crystal & functional & remark & work of separation [J/m²] \\
\hline
Pb(001) on Sc2Si2O7(110) (thortveitite structure) & ML-r2SCAN+rVV10 & this method failed a lab check & 0.33 \\
Co(0001) on a Mo2C(110) (ζ-Fe2N structure) substrate & ML-r2SCAN+rVV10 & this method failed a lab check & 4.07 \\